# Output of a DFT surrogate for materials that may not exist

We ran ML-r²SCAN+rVV10 on BiTa$_3$ (Pm$\bar{3}$n) and found that its avg. Im ε$_{inter}$ for λ from 800 to 2500 nm is 42.
We ran ML-r²SCAN on AgCa$_4$Zn$_3$ (R$\bar{3}$m) and found that its avg. Im ε$_{inter}$ for λ from 800 to 2500 nm is 9.
When Sn$_4$IrNiBa$_2$ (Amm2) is calculated with ML-r²SCAN, the avg. Im ε$_{inter}$ for λ from 800 to 2500 nm is 23.
We ran ML-r²SCAN on Al$_6$GaMg$_5$ (Cmmm) and found that its avg. Im ε$_{inter}$ for λ from 800 to 2500 nm is 44.